# Learned estimates of DFT results for materials that may not exist (not simulated directly)

Task: estimate the ML-PBEsol result for Mo₃P₄S₉O₁₀ in #33 (remark: without LO-TO splitting).
Answer: highest optical phonon frequency at Γ 1166 cm⁻¹

Task: estimate the ML-r2SCAN result for Ba₃SrZnO₆ in #167 (remark: without LO-TO splitting).
Answer: highest optical phonon frequency at Γ 530 cm⁻¹

Q: What does ML-r2SCAN give for Ga₄SnSb₂Se in #11 (remark: without LO-TO splitting)?
A: The highest optical phonon frequency at Γ is 245 cm⁻¹.

Q: What does ML-r²SCANh give for Hf₂Tl₆Sn₃Ge₇N₂₀ in #143 (remark: without LO-TO splitting)?
A: The highest optical phonon frequency at Γ is 900 cm⁻¹.

Task: estimate the ML-r2SCAN result for SrCa₂Hf₃Sc₆S₁₈ in #146 (remark: without LO-TO splitting).
Answer: highest optical phonon frequency at Γ 367 cm⁻¹

Q: What does ML-r2SCAN give for LaScB4O9 in C2 (remark: without LO-TO splitting)?
A: The highest optical phonon frequency at Γ is 1436 cm⁻¹.

Q: What does ML-r²SCAN+U give for manganese aluminum oxide in #91 (remark: without LO-TO splitting)?
A: The highest optical phonon frequency at Γ is 784 cm⁻¹.

Q: What does ML-r2SCAN give for K3Mg2NpS6 in C2/m (remark: without LO-TO splitting)?
A: The highest optical phonon frequency at Γ is 332 cm⁻¹.